# Properties predicted by machine learning for materials that may not exist (not first-principles results)

Within ML-r²SCAN with HSE06 band edges, 4H-SiC(000-1) with a Ni3Ge overlayer (remark: this method failed a lab check) is found to have an electron barrier of 1.12 eV.
LaInO3(100) with an Au(111) overlayer was studied in ML-r²SCAN+rVV10 with HSE06 band edges, where its electron barrier equals 2.10 eV.
Within ML-r2SCAN, tetragonal Ag5(AsO4)Se (P4/nmm, #129) is found to have a shear modulus of 19.7 GPa.
Within ML-HSE06, substitutional Tc on the Cu site (Tc_Cu) in tetragonal CuGa3As2Se2 (P-4m2, #115) (remark: further charges may be stable) is found to have a transition level above valence band (+1/0) of 0.80 eV.